Q: What does ML-r²SCAN+rVV10 with HSE06 band edges give for Cmcm FeAl6(100) on Cmc21 Bi2SiO5(110) (remark: this method failed a lab check)?
A: The electron injection barrier is 0.5 eV.

Task: estimate the ML-r²SCAN+rVV10 with HSE06 band edges result for a film of face-centered cubic platinum(110) on orthorhombic ruthenium diantimonide (010) (remark: this method failed a lab check).
Answer: electron injection barrier -0.1 eV

Q: What does ML-r²SCAN+rVV10 with HSE06 band edges give for Cmcm SrSn(010) on Amm2 BaTiO3(100) (remark: this method failed a lab check)?
A: The electron injection barrier is 0.1 eV.

Q: What does ML-r²SCAN+rVV10 with HSE06 band edges give for a film of cubic LaRu2(100) on orthorhombic LaOS(201) (remark: this method failed a lab check)?
A: The electron injection barrier is 0.9 eV.

Q: What does ML-r²SCAN+rVV10 with HSE06 band edges give for P21/c Pd7Se2(001) on Cm ScAl3N4(010) [wurtzite (11-20)] (remark: this method failed a lab check)?
A: The electron injection barrier is 3.0 eV.

Task: estimate the ML-r²SCAN+rVV10 with HSE06 band edges result for a film of bct indium(110) on β-BeO2H2(001) (remark: this method failed a lab check).
Answer: electron injection barrier 2.2 eV

Task: estimate the ML-r²SCAN+rVV10 with HSE06 band edges result for P6/mmm AlB2(10-12) on C2/m In2Ge2O7(010) (remark: this method failed a lab check).
Answer: electron injection barrier 0.0 eV

Task: estimate the ML-r²SCAN+rVV10 with HSE06 band edges result for a film of hexagonal NbAu2(10-11) on cubic perovskite strontium manganite (111) (remark: this method failed a lab check).
Answer: electron injection barrier 0.2 eV

Q: What does ML-r²SCAN+rVV10 with HSE06 band edges give for P-3m1 Zr5Te6(10-11) on P42/mnm MgF2(100) (remark: this method failed a lab check)?
A: The electron injection barrier is 2.1 eV.

Q: What does ML-r²SCAN+rVV10 with HSE06 band edges give for a film of tetragonal molybdenum disilicide (001) on orthorhombic dicalcium germanide (011) (remark: this method failed a lab check)?
A: The electron injection barrier is 0.6 eV.

Q: What does ML-r²SCAN+rVV10 with HSE06 band edges give for a film of hexagonal Nb2AlC(0001) on indium monoselenide (0001) (P6_3/mmc) (remark: this method failed a lab check)?
A: The electron injection barrier is 0.6 eV.

Task: estimate the ML-r²SCAN+rVV10 with HSE06 band edges result for a film of orthorhombic V2B3(010) on orthorhombic lanthanum gallate (110) (remark: this method failed a lab check).
Answer: electron injection barrier 1.8 eV

Task: estimate the ML-r²SCAN+rVV10 with HSE06 band edges result for a film of face-centered cubic gold(110) on hexagonal scandium oxysulfide (0001) (remark: this method failed a lab check).
Answer: electron injection barrier 1.5 eV

Task: estimate the ML-r²SCAN+rVV10 with HSE06 band edges result for a film of hexagonal tungsten mononitride (0001) on hexagonal yttrium fluorosulfide (0001) (remark: this method failed a lab check).
Answer: electron injection barrier 1.1 eV

Q: What does ML-r²SCAN+rVV10 with HSE06 band edges give for a film of hexagonal ruthenium(10-10) on cubic calcium selenide (100), fit 2 (remark: this method failed a lab check)?
A: The electron injection barrier is 0.8 eV.

Q: What does ML-r²SCAN+rVV10 with HSE06 band edges give for a film of orthorhombic Pd3S(110) on cubic cadmium telluride (110) (remark: this method failed a lab check)?
A: The electron injection barrier is 0.4 eV.

Q: What does ML-r²SCAN+rVV10 with HSE06 band edges give for a film of hexagonal cadmium(0001) on trigonal calcium iodide (0001) (remark: this method failed a lab check)?
A: The electron injection barrier is 1.1 eV.

Task: estimate the ML-r²SCAN+rVV10 with HSE06 band edges result for a film of fcc copper(100) on cubic rubidium telluride (111) (remark: this method failed a lab check).
Answer: electron injection barrier 0.3 eV

Task: estimate the ML-r²SCAN+rVV10 with HSE06 band edges result for a film of trigonal silver subfluoride (01-11) on cubic gallium arsenide (110) (remark: this method failed a lab check).
Answer: electron injection barrier 1.0 eV

Q: What does ML-r²SCAN+rVV10 with HSE06 band edges give for a film of CsCl-type VTc(110) on t-ZrO2(001) (remark: this method failed a lab check)?
A: The electron injection barrier is 1.2 eV.

Task: estimate the ML-r²SCAN+rVV10 with HSE06 band edges result for a film of cubic BaMoO3(100) on orthorhombic germanium monosulfide (100) (remark: this method failed a lab check).
Answer: electron injection barrier 0.4 eV

Q: What does ML-r²SCAN+rVV10 with HSE06 band edges give for a film of cubic Laves phase NdPt2(111) on cubic SiC2N4(100) (remark: this method failed a lab check; 4f levels left out)?
A: The electron injection barrier is 2.6 eV.

Task: estimate the ML-r²SCAN+rVV10 with HSE06 band edges result for a film of tetragonal CoPt(100) on wurtzite-stannite Cu2MgSiS4(110) (remark: this method failed a lab check).
Answer: electron injection barrier 1.9 eV

Task: estimate the ML-r²SCAN+rVV10 with HSE06 band edges result for a film of face-centered cubic gold(111) on hexagonal aluminum nitride (0001)A, fit 2 (remark: this method failed a lab check).
Answer: electron injection barrier 3.0 eV

Task: estimate the ML-r²SCAN+rVV10 with HSE06 band edges result for P63/mmc Hf2S(0001) on F-43m AlSb(110) (remark: this method failed a lab check).
Answer: electron injection barrier 0.8 eV

Q: What does ML-r²SCAN+rVV10 with HSE06 band edges give for Fm-3m Pb(100) on Pm-3m Ca3SnO(100) (remark: this method failed a lab check)?
A: The electron injection barrier is 0.8 eV.

Task: estimate the ML-r²SCAN+rVV10 with HSE06 band edges result for a film of cubic YZn(111) on trigonal praseodymium oxyselenide (0001) (remark: this method failed a lab check; 4f levels left out).
Answer: electron injection barrier 0.6 eV

Q: What does ML-r²SCAN+rVV10 with HSE06 band edges give for a film of cubic titanium nitride (100) on cubic gallium nitride (110) (remark: this method failed a lab check)?
A: The electron injection barrier is 0.7 eV.

Task: estimate the ML-r²SCAN+rVV10 with HSE06 band edges result for a film of hexagonal tungsten mononitride (10-10) on hexagonal beryllium oxide (10-10) (remark: this method failed a lab check).
Answer: electron injection barrier 5.5 eV

Q: What does ML-r²SCAN+rVV10 with HSE06 band edges give for a film of cubic yttrium phosphide (100) on cubic indium antimonide (110) (remark: this method failed a lab check)?
A: The electron injection barrier is -0.1 eV.

Q: What does ML-r²SCAN+rVV10 with HSE06 band edges give for P63/mmc Sr(0001) on P41212 TeO2(100) (remark: this method failed a lab check)?
A: The electron injection barrier is 1.2 eV.

Task: estimate the ML-r²SCAN+rVV10 with HSE06 band edges result for Pm-3m Sc3InN(110) on Fd-3m CoCr2O4(110), fit 2 (remark: this method failed a lab check).
Answer: electron injection barrier 1.6 eV